# Approximate values from a learned model (not simulated directly)

ML-DFT-r2SCAN gives a (102)-oriented surface of zirconium cobalt boride (ZrCo4B4) (No. 137) a surface energy γ of 2.60 J m⁻².

ML-DFT-r2SCAN gives a (100)-oriented surface of Ir-Co-Ag compound Ir2CoAg (No. 216) a surface energy γ of 1.81 J m⁻².

ML-r2SCAN+U predicts that a (111)-oriented surface of potassium copper zinc fluoride (KCuZnF6) (No. 216) has a surface energy γ of 0.61 J m⁻².

ML-DFT-r2SCAN predicts that a (001)-oriented surface of Ti-Co-Zn compound TiCo2Zn (No. 139) has a surface energy γ of 2.41 J m⁻².

ML-r2SCAN+rVV10 predicts that the (101) surface of KHg2Cl5 (P21/m) has a surface energy γ of 0.22 J m⁻².

ML-r2SCAN+rVV10 gives a (131)-oriented surface of strontium silver niobium oxide (Sr2Ag4Nb3O10) (No. 65) a surface energy γ of 1.14 J m⁻².

ML-r2SCAN+rVV10 gives the (0001) surface of NbMo2Se4S2 (R3m) a surface energy γ of 0.18 J m⁻².

ML-DFT-r2SCAN gives a (0001)-oriented surface of niobium telluride (Nb3Te) (No. 163) a surface energy γ of 1.20 J m⁻².

ML-DFT-r2SCAN gives a (0001)-oriented surface of bismuth molybdenum oxide (Bi6MoO12) (No. 148) a surface energy γ of 0.26 J m⁻².

ML-DFT-r2SCAN predicts that the Ge5Se4S(100) surface (No. 62) has a surface energy γ of 0.15 J m⁻².

ML-r2SCAN+U predicts that the (010) surface of KNiH9C2O10 (P-1) has a surface energy γ of 0.26 J m⁻².

ML-DFT-r2SCAN gives a (001)-oriented surface of W-Ni-Cu compound WNiCu2 (No. 6) a surface energy γ of 1.95 J m⁻².